Estimates from a network trained on simulations (not simulated directly).

With ML-r²SCAN with HSE06 band edges, we obtain for a missing sulfur atom in Ga₂S₃ (I4̄2d, tetragonal) (remark: further charges may be stable) an acceptor ionization energy (0/−) of 2.36 eV.
Calculations on a hydrogen interstitial in Sr₂GaAlSe₅ (Cmc2₁, orthorhombic) (growth conditions giving the lowest defect formation energy) with ML-r²SCAN+rVV10 with HSE06 band edges (remark: further charges may be stable) yield an E_form (E_F at midgap) of 1.41 eV.
With ML-r²SCAN, we obtain for a-Hf–Al–Lu–Zr–O (19.4 at.% Hf, 6.4 at.% Al, 5.7 at.% Lu, 3.9 at.% Zr and 64.7 at.% O) (remark: a learned potential made the glass) a static dielectric constant ε_0 of 17.2.
Calculations on a-Si–Y–Zr–O (25.8 at.% Si, 6.2 at.% Y, 2.4 at.% Zr and 65.6 at.% O) with ML-r²SCAN (remark: a learned potential made the glass) yield a static dielectric constant ε_0 of 6.58.
Calculations on amorphous Fe40Hf39Ti21 oxynitride with 41% N with ML-r²SCAN+rVV10 (remark: a learned potential made the glass) yield a mass per unit volume of 7.30 g/cc.
Calculations on CsCa2SbTe (Pnma) with ML-HSE06+D3 yield an estimated electronic band gap of 2.41 eV.
With ML-r²SCAN with HSE06 band edges, we obtain for Zr₂Co deposited on 4H-SiC (0001̄) (remark: this method failed a lab check) an electron barrier height of 1.60 eV.
Calculations on interstitial H in LaYO3 (Pnma) (in the growth that favours it most) with ML-r²SCAN with HSE06 band edges (remark: further charges may be stable) yield an E_form (E_F at midgap) of 1.20 eV.
Calculations on the (115) surface of Sm2CoGa8 (P4/mmm) with ML-r²SCAN yield a surface energy of 1.05 J/m2.
Calculations on MoS₂ monolayer supported on VN (100) with ML-r²SCAN+rVV10 yield an unrelaxed interfacial cleavage energy of 0.68 J/m2.
Calculations on Ti and Ca on each other's sites in CaTiO3 (R-3) (charge: 0) with ML-r²SCAN yield a formation energy of a pair of neighbouring anti-site defects of 2.10 eV.
Calculations on a neutral missing selenium atom in Rb₃Sc₃Po₂Se₄ (C2/m, monoclinic) (Se-rich growth conditions) with ML-r²SCAN yield a formation energy of 4.44 eV.
With ML-r²SCAN, we obtain for BaSrMnCu₂As₂Se₂ (I4mm, tetragonal) a Drude plasma energy ħΩ_p of 2.93 eV.
Calculations on lithium substituting for mercury in Mg₂HgS₃ (Fdd2, orthorhombic) (growth conditions giving the lowest defect formation energy) with ML-r²SCAN with HSE06 band edges (remark: further charges may be stable) yield an E_form (E_F at midgap) of 0.34 eV.
With ML-r²SCAN, we obtain for Ca₄Ta₂CuTe₁₀As (P2₁/c, monoclinic) an E_f of -0.92 eV per atom.
Calculations on Li₄Al₄Ni₄As₃P (F4̄3m, cubic) with ML-r²SCAN yield an estimated electronic band gap of 0.00 eV.